{"formula": "Be2Ti3O8", "sg": "C2/m", "xc": "ML-DFT (r2SCAN)", "high-frequency dielectric constant": 5.2}
{"formula": "interface of GaAs with Hg0.4375Zn0.5Mg0.0625Se grown on In0.1875Al0.25Ga0.5625As0.4375P0.5625(001)", "xc": "ML-HSE06 + SOC", "remark": "this method failed a lab check", "hole barrier from GaAs into Hg0.4375Zn0.5Mg0.0625Se [eV]": 0.4}
{"formula": "TiO2(110) (P4_2/mnm) covered by tetragonal Ba2OTe(001)", "xc": "ML-r²SCAN+rVV10 with HSE06 band edges", "hole barrier from Ba2OTe into TiO2 [eV]": 2.6}
{"formula": "In21Ga10As29P2", "sg": "C2/c", "xc": "ML-HSEsol", "ε(0)": 14}
{"formula": "Rb2NiSe3", "sg": "Pc", "xc": "ML-GW (G0W0 from r²SCAN)", "estimated energy gap [eV]": 1.2}
{"formula": "Cs3Tl7Bi4", "sg": "C2/m", "xc": "ML-hybrid DFT (HSE06)", "estimated energy gap [eV]": 0.0}
{"formula": "(SrO)0.57(Y2O3)0.163(SiO2)0.267 glass", "xc": "ML-DFT (r2SCAN)", "remark": "a learned potential made the glass", "per-atom formation energy [eV atom⁻¹]": -3.3}
{"formula": "Ca2Ni4InAs3", "sg": "P-4m2", "xc": "ML-hybrid DFT (HSE06)", "estimated energy gap [eV]": 0.0}
{"formula": "Ge(110) contacted by CaPb3", "xc": "ML-r²SCAN with HSE06 band edges", "remark": "this method failed a lab check", "Schottky barrier Φn [eV]": 0.6}
{"formula": "Ca2Sn5Se7S", "sg": "P2_1", "xc": "ML-DFT (r2SCAN)", "r2SCAN-calculated ε_inf": 12}
{"formula": "BaUO4", "sg": "I41/a", "xc": "ML-DFT (r2SCAN)", "high-frequency dielectric constant": 4.2}
{"formula": "Mg2ZnS3", "sg": "Cc", "xc": "ML-DD-RSH-CAM with spin-orbit coupling", "estimated energy gap [eV]": 5.1}